Estimates for ideal, clean interfaces

With ML-r2SCAN+rVV10, we obtain for Ti2AlC(0001) on top of CuBSe2(101) (remark: this method failed a lab check: work of separation) a work of separation of 2.97 J/m².

With ML-r2SCAN+rVV10, we obtain for ZrIr3(100) on top of ZrAl3(001) a work of separation of 7.06 J/m².

Calculations on a Cu(111) coating on Mg-ended MgB2(0001) (aluminium diboride structure) with ML-r2SCAN+rVV10 (remark: this method has passed no lab check, and failed one on pairs that react) yield a work of separation of 2.82 J/m².

Calculations on YB12(100) on top of t-ZrO2(100) with ML-r2SCAN+rVV10 (remark: this method failed a lab check: work of separation) yield a work of separation of 2.15 J/m².

Calculations on Pd7Se2(10-1) on top of ScSe(100) with ML-r2SCAN+rVV10 yield a work of separation of 2.27 J/m².

With ML-r2SCAN+rVV10, we obtain for LaSn3(100) on top of ThSe(100) a work of separation of 1.5 J/m².

Calculations on Nb(100) on top of RuAl2(001) with ML-r2SCAN+rVV10 (remark: this method failed a lab check: work of separation) yield a work of separation of 3.42 J/m².

With ML-r2SCAN+rVV10, we obtain for a Cr(110) coating on AlF3(10−10) (rhombohedral trifluoride structure) (remark: this method failed a lab check: a work of adhesion's change between two substrates) a work of separation of 0.92 J/m².

Calculations on HgPo(100) on top of InOF(011) with ML-r2SCAN+rVV10 (remark: this method failed a lab check: work of separation) yield a work of separation of 0.46 J/m².

With ML-r2SCAN+rVV10, we obtain for a CoAl(110) coating on IrO2(110) (rutile structure) (remark: this method has passed no lab check, and failed one on pairs that react) a work of separation of 3.18 J/m².

Calculations on YSb(100) on top of Pt(110) with ML-r2SCAN+rVV10 yield a work of separation of 2.99 J/m².

With ML-r2SCAN+rVV10, we obtain for hexagonal Co(0001) on top of TiGe2(001) a work of separation of 3.83 J/m².

With ML-r2SCAN+rVV10, we obtain for a Fe(110) coating on CaSnO3(001) (orthorhombic perovskite structure) (remark: this method failed a lab check: a work of adhesion's change between two substrates) a work of separation of 2.44 J/m².

Calculations on Ni3S2(10-11) on top of SrSnO3(001) with ML-r2SCAN+rVV10 (remark: this method failed a lab check: work of separation) yield a work of separation of 0.86 J/m².

With ML-r2SCAN+rVV10, we obtain for Ag(111) on BN(110) (zinc blende structure) (remark: this method failed its lab check) a work of separation of 0.94 J/m².

With ML-r2SCAN+rVV10, we obtain for Im-3m Mo(111) on Pm-3m SrHg(100) a work of separation of 2.57 J/m².